ML estimates for real and hypothetical materials (not calculations):

amorphous Al53Si32Y15 oxynitride with 50% N; ML-r²SCAN with HSE06's shift (remark: a learned potential made the glass; this method failed a lab check); estimated Tauc gap: 4.57 eV
melt-quenched amorphous Zn₀.₅Ta₀.₃₉Zr₀.₁₁O₁.₇; ML-r²SCAN with HSE06's shift (remark: a learned potential made the glass; this method failed a lab check); estimated Tauc gap: 4.63 eV
melt-quenched amorphous lanthanum silicon boron oxynitride (Si/(La+Si+B) = 0.24, B/(La+Si+B) = 0.04, N/(N+O) = 0.1); ML-r²SCAN with HSE06's shift (remark: a learned potential made the glass; this method failed a lab check); estimated Tauc gap: 4.33 eV
melt-quenched amorphous La₀.₉₄Si₀.₀₆O₁.₅₃; ML-r²SCAN with HSE06's shift (remark: a learned potential made the glass; this method failed a lab check); estimated Tauc gap: 4.96 eV
melt-quenched amorphous Si₀.₇₂Al₀.₂K₀.₀₈O₁.₇₈; ML-r²SCAN with HSE06's shift (remark: a learned potential made the glass; this method failed a lab check); estimated Tauc gap: 6.87 eV
amorphous Ba33In35Se32; ML-r²SCAN with HSE06's shift (remark: a learned potential made the glass; this method failed a lab check); estimated Tauc gap: 1.53 eV
melt-quenched amorphous Sn₀.₇₂Zn₀.₁₃Al₀.₁Ga₀.₀₅O₁.₇₉; ML-r²SCAN with HSE06's shift (remark: a learned potential made the glass; this method failed a lab check); estimated Tauc gap: 2.36 eV
melt-quenched amorphous Ta₀.₅₉W₀.₂₇Ge₀.₁₄O₂.₅₆; ML-r²SCAN with HSE06's shift (remark: a learned potential made the glass; this method failed a lab check); estimated Tauc gap: 4.26 eV
melt-quenched amorphous silicon hafnium oxynitride (Hf/(Si+Hf) = 0.23, N/(N+O) = 0.65); ML-r²SCAN with HSE06's shift (remark: a learned potential made the glass; this method failed a lab check); estimated Tauc gap: 3.95 eV
melt-quenched amorphous Ga₀.₂₅Te₀.₀₈Se₀.₃S₀.₃₇; ML-r²SCAN with HSE06's shift (remark: a learned potential made the glass; this method failed a lab check); estimated Tauc gap: 1.22 eV
melt-quenched amorphous Al₀.₇₂Hf₀.₁₇Sr₀.₁₁O₁.₅₃; ML-r²SCAN with HSE06's shift (remark: a learned potential made the glass; this method failed a lab check); estimated Tauc gap: 5.84 eV
glassy Si–Mg–Zr–O (21.1 at.% Si, 11.1 at.% Mg, 4.8 at.% Zr and 63 at.% O); ML-r²SCAN with HSE06's shift (remark: a learned potential made the glass; this method failed a lab check); estimated Tauc gap: 5.82 eV
melt-quenched amorphous magnesium silicon oxynitride (Si/(Mg+Si) = 0.42, N/(N+O) = 0.17); ML-r²SCAN with HSE06's shift (remark: a learned potential made the glass; this method failed a lab check); estimated Tauc gap: 5.01 eV
melt-quenched amorphous Ag₀.₁₁Mg₀.₀₆Sb₀.₃₂Se₀.₅₁; ML-r²SCAN with HSE06's shift (remark: a learned potential made the glass; this method failed a lab check); estimated Tauc gap: 1.18 eV
amorphous C76Zr13Lu6B5 oxide; ML-r²SCAN with HSE06's shift (remark: a learned potential made the glass; this method failed a lab check); estimated Tauc gap: 5.56 eV
melt-quenched amorphous Zr₀.₆₈Li₀.₃₂O₁.₅₂; ML-r²SCAN with HSE06's shift (remark: a learned potential made the glass; this method failed a lab check); estimated Tauc gap: 5.20 eV